Compound	Symmetry	Case	Theory	Remark	Result
SbNOF6	P1, no. 1	-	ML-r2SCAN+rVV10	-	enthalpy of formation -1.88 eV/atom
Sr2Cs2S3	R-3m, no. 166	(0001) facet, from the bulk band edges	ML-r2SCAN meta-GGA	-	VBM depth below vacuum 2.13 eV
Sn2AuCo	P-3m1, no. 164	neutral point defect V_Sn, tin chemical potential at its upper limit	ML-r2SCAN meta-GGA	-	E_form 1.95 eV
BL TaTi2Te2	-	-	ML-r2SCAN+rVV10	this method failed a lab check	ideal work of separation 0.397 J m-2
ZnRu3Pr4	P2, no. 3	-	ML-r2SCAN meta-GGA	-	enthalpy of formation -0.21 eV/atom
Sm4Bi2S9	Pnma	(001) surface, from the bulk band edges	ML-r2SCAN+rVV10	4f levels left out	VBM depth below vacuum 5.55 eV
crystalline HfVN2/a-ZrO2 stack	-	-	ML-r2SCAN meta-GGA	a learned potential made the glass	work of separation W_sep without relaxation 2.59 J m-2
PdCuLaGe2	Imm2, no. 44	-	ML-HSE06 hybrid DFT	-	predicted bandgap energy 0.00 eV
YRh5/Si(001) Schottky junction, with interfacial S	-	-	ML-r2SCAN meta-GGA	-	interface energy per unit area -2.82 J m-2
orthorhombic Pd7Se4(010) with a trigonal La2O3(0001) overlayer	-	-	ML-r2SCAN+rVV10	this method failed a lab check	work of separation W_sep 1.10 J m-2
RuGa5	I4/mcm	Ga and Ru on each other's sites, charge: 0	ML-r2SCAN meta-GGA	-	close anti-site pair energy 1.80 eV
SnZn2O4	Fd-3m, no. 227	-	ML-HSE06 hybrid DFT	-	predicted bandgap energy 2.48 eV
Ta16.2Sn11Mg5.2O67.6 glass	-	-	ML-r2SCAN meta-GGA	a learned potential made the glass	static relative permittivity ε_r 15.9
CoHf6Ge2	Cmmm, no. 65	(010) facet	ML-r2SCAN meta-GGA	-	E_surf 1.87 J m-2
ZnBaSb2	I4/mmm, no. 139	-	ML-r2SCAN meta-GGA	-	bulk modulus 40.2 GPa
Al0.4375In0.5625As/ZnS0.25Se0.625Te0.125 interface, pseudomorphic on GaAs(110)	-	-	ML-HSE06 with spin–orbit coupling	this method failed a lab check	E_v(In0.5625Al0.4375As) - E_v(ZnS0.25Se0.625Te0.125) 0.84 eV